Machine-learning estimates, not calculations

ML-estimated r2SCAN+rVV10 predicts that a film of YAg (111) [Pm3̄m] on FeGa₃ (111) [P4₂/mnm] (remark: this method failed a lab check: work of separation) has a work of separation per unit area of 2.69 J/m². ML-estimated r2SCAN+rVV10 gives a film of Nb₃B₂ (111) [P4/mbm] on TlI (111) [Cmcm] (remark: this method failed a lab check: work of separation) a work of separation per unit area of 1.56 J/m².